crystal & space group & system & functional & average electron effective mass [m_e] \\
\hline
monoclinic CsGaBP₂O₈(OH) & No. 14 & - & ML-r2SCAN & 0.5 \\
Ba2BiNbO6 & P-1 & - & ML-r2SCAN & 0.6 \\
K2(NO2)(NO3) & Ima2 & - & ML-r2SCAN & 9 \\
CdAlAsSe & Pmn21 & - & ML-r2SCAN+rVV10 & 0.13 \\
Rb4HCl3 & Cmmm & - & ML-r2SCAN+rVV10 & 0.8 \\
triclinic La₃Al₅S₁₂ & No. 2 & - & ML-r2SCAN+rVV10 & 2.1 \\
La4Mg5HgTe12 & I-42m & - & ML-r2SCAN+rVV10 & 0.6 \\
monoclinic K₈Ti₂PtC₂O₁₃ & No. 14 & - & ML-r2SCAN & 9 \\
monoclinic Li₃Mg₂WO₆ & No. 12 & - & ML-r2SCAN & 4 \\
TlCaI3 & Cmcm & - & ML-r2SCAN+rVV10 & 0.7 \\
monoclinic C₈H₄P₈ & No. 4 & - & ML-r2SCAN+rVV10 & 1.6 \\
orthorhombic RbTlFeCrVO₅(PO₄) & No. 62 & - & ML-r2SCAN+U & 13 \\
AgAlCl4 & Pna21 & - & ML-r2SCAN+rVV10 & 0.5 \\
triclinic Zr₂WO₇ & No. 1 & - & ML-r2SCAN+rVV10 & 2.0 \\
trigonal BAl₂Se₃ & No. 164 & - & ML-r2SCAN+rVV10 & 0.5 \\
monoclinic ZnH₂Te & No. 12 & - & ML-r2SCAN+rVV10 & 0.4 \\
monoclinic SrInAlTe₄ & No. 14 & - & ML-r2SCAN+rVV10 & 0.4 \\
rhombohedral CsBaB₉O₁₅ & No. 161 & - & ML-r2SCAN & 0.6 \\
monoclinic Na₃NbF₇ & No. 8 & - & ML-r2SCAN & 24 \\
monoclinic RuAlTe₃ & No. 12 & - & ML-r2SCAN+rVV10 & 0.9 \\
Cs6HF5 & Amm2 & - & ML-r2SCAN & 0.8 \\
RbCa7Ge3O12F3 & P31c & - & ML-r2SCAN & 0.5 \\
rhombohedral Y₁₅ScZr₁₆O₅₆ & No. 166 & - & ML-r2SCAN & 1.0 \\
monoclinic KBe₄(BO₃)₃ & No. 13 & - & ML-r2SCAN & 0.6 \\
triclinic Ce₃Te₄Se₂I₃Cl₃ & No. 2 & - & ML-r2SCAN+rVV10 & 13 \\
tetragonal hafnium oxysulfide (HfOS) & No. 87 & carriers: electrons & ML-HSE06 with spin-orbit coupling where it matters, over all directions & 1.0 \\
triclinic Sr₂Cr₂Cd₂Bi₂Mo₃O₂₄ & No. 1 & - & ML-r2SCAN+U & 7 \\
tetragonal K₂MgTa₂O₇ & No. 139 & - & ML-r2SCAN & 0.5 \\
triclinic C₅H₄SrN₂O₅ & No. 2 & - & ML-r2SCAN+rVV10 & 7 \\
orthorhombic NaGd₂CoNi₄O₁₁ & No. 33 & - & ML-r2SCAN+U & 1.5 \\
rhombohedral Na₂LaAtO₆ & No. 148 & - & ML-r2SCAN & 0.8 \\
cubic Zn-Cl boracite (zinc chloroborate) & - & - & ML-r2SCAN, without spin-orbit coupling, over all directions & 0.6 \\